Learned estimates of DFT results for materials that may not exist.

Crystal, Symmetry, Theory, Remark, Highest Γ-point phonon frequency [cm⁻¹]
hexagonal Fe4GaTe, P-62m, ML-r2SCAN meta-GGA, without LO-TO splitting, 307
orthorhombic Na2Pd(CN)4, Pccn, ML-r2SCAN meta-GGA, without LO-TO splitting, 2293
BaBe3O4, P6322, ML-r2SCAN meta-GGA, without LO-TO splitting, 970
triclinic SrSiF6, P-1, ML-r²SCAN+U, without LO-TO splitting, 756
tetragonal Ag2MgGeS4, I-42m, ML-r2SCAN meta-GGA, without LO-TO splitting, 384
triclinic C16H18RuS2, P-1, ML-r²SCAN+rVV10, without LO-TO splitting, 3143
trigonal BaRa3Ho2Nb2O12, P3, ML-r2SCAN meta-GGA, without LO-TO splitting, 801
Pb2HfGeO6, R3m, ML-r²SCANh, without LO-TO splitting, 815
RbReO4, P213, ML-PBE0, without LO-TO splitting, 1020
Co2EuTe4, Fd-3m, ML-r2SCAN meta-GGA, without LO-TO splitting, 218
tetragonal Fe4CoAl5, P4/mmm, ML-r2SCAN meta-GGA, without LO-TO splitting, 394
hexagonal Zr6SnBi2, P-62m, ML-r²SCAN+rVV10, without LO-TO splitting, 231
FeRh3Te4, P-1, ML-r2SCAN meta-GGA, without LO-TO splitting, 212
rhombohedral SrCa2ZrO5, R3m, ML-r2SCAN meta-GGA, without LO-TO splitting, 695
monoclinic Be4Se2SO, C2/c, ML-r²SCAN+rVV10, without LO-TO splitting, 800
monoclinic InOCl, C2/m, ML-r²SCAN+rVV10, without LO-TO splitting, 601
La2O2Te, I41cd, ML-r²SCANh, without LO-TO splitting, 415
tetragonal Ca2HgMoO6, I4/m, ML-r²SCANh, without LO-TO splitting, 797
orthorhombic Na8Cd7P8PdO32, Pna2_1, ML-r2SCAN meta-GGA, without LO-TO splitting, 1157
trigonal Ca3Mn6Ga3Cu4Ru2, P-3m1, ML-r2SCAN meta-GGA, without LO-TO splitting, 274
orthorhombic BaGaSeN, Fdd2, ML-r2SCAN meta-GGA, without LO-TO splitting, 686
ZnCdHgSe3, Cc, ML-r²SCAN+rVV10, without LO-TO splitting, 217
hexagonal LiBe2NbO4, P6_3/mmc, ML-r2SCAN meta-GGA, without LO-TO splitting, 926
tetragonal Hf2Ti7NbC8N2, I-4, ML-r2SCAN meta-GGA, without LO-TO splitting, 725